Estimated by a model fitted to DFT

beta-gallium sesquioxide [C2/m], carbon-potassium pair (C_O–K_i); ML-hybrid DFT (HSE06) (remark: shallow levels aren't counted); transition level above valence band (+3/+1): 1.98 eV
zinc-blende ZnS [F-43m], titanium-hydrogen pair (Ti_Zn–H_i); ML-estimated hybrid DFT (HSE06) (remark: shallow levels aren't counted); transition level above valence band (+1/0): 2.05 eV
low quartz (silicon(IV) oxide), vacancy-iron pair (Vac_Si–Fe_i); ML-estimated hybrid DFT (HSE06) (remark: shallow levels aren't counted); transition level above valence band (-2/-3): 6.74 eV
α-Al2O3 [R-3c], Mg on Al's site next to interstitial Be; ML-predicted hybrid DFT (HSE06) (remark: shallow levels aren't counted); transition level above valence band (+1/-1): 6.41 eV